Note: every value here is a machine-learned estimate of the named method's result; none was calculated or measured. Some random noise has been added.

ML-r2SCAN | the K(110)/Ni$_{2}$Si(100) interface after the addition of nitrogen at a coverage of 0.83 ML (remark: not checked against measurements) | interfacial work of separation | about 1.5 J/m^2
ML-HSE06 | sodium in an interstitial position adjacent to tungsten-site iron in 2H-tungsten(IV) selenide | binding energy (positive if they attract) (between neutral defects) | about 1.4 eV
The relaxed separation energy per unit area for the Ag(001)/MgF$_{2}$(100) stack with oxygen at a dose of 1.3e15 cm^-2 between the layers (remark: this method failed a lab check: a work of adhesion's change between two substrates), according to ML-r²SCAN+rVV10, is 0.4 J/m^2.
If you need the segregation energy (best interface site versus semiconductor bulk, negative values favour pile-up) for the vanadium interstitial at the interface of Rh (fcc) on Si(111) (remark: an idealized interface), ML-r2SCAN gives -1.69 eV.
In this work, the film-substrate work of separation (including relaxation, with the impurity remaining on the surface where it is more stable) for TiN(001) bonded to Ti-terminated Ti$_{3}$SiC$_{2}$(0001) with an amount of carbon equivalent to 1/4 ML in between (remark: this method has passed no lab check, and failed one on pairs that react) at the ML-r²SCAN+rVV10 level is about 2.15 J/m^2.
The value we adopt for the ML-HSE06 binding energy for neutral pair from neutral constituents (energy released on pairing) of C_O–Co_i in cubic Y2O3 is 5.9 eV.
Based on ML-HSE06, the complex binding energy (energy cost of separating the pair) for neutral defects for a defect pair of Pd in an interstitial position and a substitutional Ga impurity at the Ge site in zinc-blende SiGe (F-43m, long-range-ordered alloy) is estimated at 0.96 eV.
Checked the ML-HSE06 binding energy of the complex (positive means attraction) for neutral pair from neutral constituents for V_B-Sr_B in h-boron nitride and got 3.9 eV.
Applied to one gold atom in an interstitial position at the interface that Si(111) forms with NiGe (remark: an idealized interface), ML-r2SCAN gives the interface segregation energy (lowest-energy interface site minus semiconductor bulk site) as -2.0 eV.
Next is the Ag(001)/polar orthorhombic hafnia-type HfO$_{2}$(210) interface after the addition of aluminum impurities at 7.0e14 cm⁻² (remark: not checked against measurements), where ML-r2SCAN puts the relaxed separation energy per unit area at about 1.7 J/m^2.
For an interface holding 13.9 atoms/nm² of carbon between Cu(001) and N-terminated tungsten carbide-type TaN(10$\bar{1}$2) (remark: this method has passed no lab check, and failed one on pairs that react), the relaxed interfacial work of separation at the ML-r²SCAN+rVV10 level of theory is about 2.0 J/m^2.
Next is one platinum atom in an interstitial position bound to a vacancy decorated with two Bi on adjacent substitutional sites in diamond cubic Si (Fd-3m), where ML-HSE06 puts the attachment energy (one extra neutral interstitial joining a neutral cluster, positive if bound) at 2.78 eV.
The predicted interfacial work of separation (both surfaces relaxed, impurity retained by the one that binds it more strongly) for the Au(111)/TiN(001) interface with chlorine at an areal density of 10.1 nm^-2 (remark: not checked against measurements), using ML-r2SCAN, is about 0.20 J/m^2.
For the Ir(111)/B-terminated VB$_{2}$(0001) boundary decorated with a sheet density of 3.7e14 oxygen atoms per cm² (remark: not checked against measurements), the relaxed work of separation (cost per unit area of detaching the film, with the impurity on the more favourable face) at the ML-r2SCAN level of theory is 1.8 J/m^2.
